Surrogate-model predictions for real and hypothetical materials (not simulated directly):

ML-r²SCAN run on Al₄CaCu (space group Cmcm, No. 63) finished: electrical resistivity at 300 K = 14.6 μΩ-cm
ML-GGA-PBEsol run on Ir₇W₉ (space group Pm-3m, No. 221) finished: electrical resistivity at 300 K = 15.9 μΩ-cm
ML-PBEsol + spin-orbit coupling run on BCo₂Ga (space group Pmm2, No. 25) finished: electrical resistivity at 300 K = 22.1 μΩ-cm
ML-PBEsol + spin-orbit coupling run on BaSr2Si3Sn6 (space group R-3m) finished: electrical resistivity at 300 K = 53 μΩ-cm
ML-GGA-PBEsol run on PdAg2 (space group Fm-3m) finished: electrical resistivity at 300 K = 2.14 μΩ-cm
ML-r²SCAN run on B₄Mo₂NbW (space group Pm, No. 6) finished: electrical resistivity at 300 K = 18.4 μΩ-cm
ML-r²SCAN run on Sc3Si2 (space group P4/mbm) finished: electrical resistivity at 300 K = 58 μΩ-cm
ML-r²SCAN run on In₅LaNi₂ (space group Immm, No. 71) finished: electrical resistivity at 300 K = 16.5 μΩ-cm
ML-r²SCAN run on Zr3WN4 (space group P-6m2) finished: electrical resistivity at 300 K = 34.2 μΩ-cm
ML-r²SCAN run on Ni₃Sc (space group Pm-3m, No. 221) finished: electrical resistivity at 300 K = 10.6 μΩ-cm
ML-r²SCAN run on AlB₄Tb₃ (space group Cmcm, No. 63) finished: electrical resistivity at 300 K = 44.7 μΩ-cm
ML-r²SCAN run on Zr8GaNi2Ge (space group P-4m2) finished: electrical resistivity at 300 K = 158 μΩ-cm
ML-r²SCAN run on Zr2IrSi (space group P63/mmc) finished: electrical resistivity at 300 K = 64 μΩ-cm
ML-r²SCAN run on Nb5Sb4 (space group I4/m) finished: electrical resistivity at 300 K = 52 μΩ-cm
ML-GGA-PBEsol run on InPd₂Y (space group I4₁md, No. 109) finished: electrical resistivity at 300 K = 24.0 μΩ-cm
ML-r²SCAN run on C₂TaW (space group Imm2, No. 44) finished: electrical resistivity at 300 K = 28.3 μΩ-cm